{"formula": "film of Au (111) on Mg-terminated KMgF3 (001) (cubic perovskite structure)", "xc": "ML-r2SCAN+rVV10 with HSE06 band edges", "Schottky barrier to the conduction band [eV]": 5.48}
{"formula": "film of Pt (001) on BiOCl (001) (matlockite structure)", "xc": "ML-r2SCAN+rVV10 with HSE06 band edges", "Schottky barrier to the conduction band [eV]": 0.32}
{"formula": "film of Zn (0001) on LaAlO3 (10−10) (rhombohedral perovskite structure)", "xc": "ML-r2SCAN+rVV10 with HSE06 band edges", "Schottky barrier to the conduction band [eV]": 1.53}
{"formula": "film of Cd (0001) on ZrO2 (001) (baddeleyite structure)", "xc": "ML-r2SCAN+rVV10 with HSE06 band edges", "Schottky barrier to the conduction band [eV]": 0.91}
{"formula": "K(110) on LiF(001) (rock salt structure)", "xc": "ML-r2SCAN+rVV10 with HSE06 band edges", "Schottky barrier to the conduction band [eV]": 4.22}
{"formula": "film of W (110) on AlF3 (01−12) (rhombohedral trifluoride structure)", "xc": "ML-r2SCAN+rVV10 with HSE06 band edges", "Schottky barrier to the conduction band [eV]": 2.74}
{"formula": "film of Ni (111) on SiC (110) (zinc blende structure)", "xc": "ML-r2SCAN+rVV10 with HSE06 band edges", "Schottky barrier to the conduction band [eV]": 0.69}
{"formula": "film of Hf (0001) on LiGaO2 (010) (β-NaFeO2 structure)", "xc": "ML-r2SCAN+rVV10 with HSE06 band edges", "Schottky barrier to the conduction band [eV]": 0.73}